Output of a DFT surrogate for known or invented materials (not first-principles results)

Calculations on Sr$_2$Ag$_3$AlGa$_4$ (space group P$\bar{4}$m2, no. 115) with ML-r2SCAN yield an elastic stiffness constant C$_{33}$ of 93 GPa.
Calculations on trisodium niobate (space group I$\bar{4}$3m, no. 217) with ML-r2SCAN yield a DOS effective mass m*$_{DOS}$ (holes) of 22.8 m_0.